Machine-learning estimates, not calculations

Task: estimate the ML-estimated HSE06 result for Mo on Hf's site next to Na on Hf's site in monoclinic HfO2 in P21/c (remark: shallow levels aren't counted).
Answer: ε(-2/-3) referenced to the valence band edge 4.03 eV